To the reader: each result here is what a machine-learned model estimates the named functional would give, not a calculation or measurement. Some random noise has been added.

In the case of the 1NN complex of substitutional Br on the Si site with an interstitial C atom in SiGe, ordered as zinc blende (the real alloy is random) (remark: all defects neutral), the pairwise binding energy from surrogate HSE06 is 1.4 eV.
For the nearest-neighbour pair of Ni occupying one Ge site and an empty Si lattice site in SiGe, ordered as zinc blende (the real alloy is random), surrogate HSE06 gives the pair binding strength (energy by which the neutral pair lies below its separate neutral constituents) as 1.38 eV.
According to surrogate HSE06, the defect-pair binding energy for the nearest-neighbour configuration of the W_i defect and Se at a site normally held by Si in silicon (remark: all defects neutral) equals 0.7 eV.
As for one Na atom in an interstitial position attached to a dopant-vacancy complex of composition Be4V in silicon, the attachment energy (one extra neutral interstitial joining a neutral cluster, positive if bound) with surrogate HSE06 comes out at 2.9 eV.
In this work, the association energy (energy released on pairing, with all species neutral) for the N-on-Si substitution and Cd occupying one Si site in adjacent positions in the SiGe, ordered as zinc blende (the real alloy is random) lattice at the surrogate HSE06 level is about 1.0 eV.
